# Approximate values from a learned model for possibly hypothetical materials

ML-r2SCAN predicts that Cu13Zn5 [C2/m, monoclinic] has a highest plasma frequency of 8.82 eV. ML-r2SCAN gives Hf2ZnMn [P4/mmm, tetragonal] a highest plasma frequency of 3.91 eV. ML-r2SCAN gives InPt3Zn [C2/c] a highest plasma frequency of 6.52 eV. ML-r2SCAN+rVV10 predicts that BaSc4S6 [P1] has a highest plasma frequency of 2.55 eV. ML-r2SCAN gives Mg8Ta3Ti16Au6 [P4/nmm] a highest plasma frequency of 2.86 eV. ML-r2SCAN gives ordered YMg2In0.5Ga1.5 [P-4m2, tetragonal] a highest plasma frequency of 4.43 eV. ML-r2SCAN predicts that Ba3Ga3Ge2 [P-31m, trigonal] has a highest plasma frequency of 2.97 eV. ML-r2SCAN gives Nb12In9Fe2Ni2Pt3 [P6_3mc, hexagonal] a highest plasma frequency of 1.90 eV.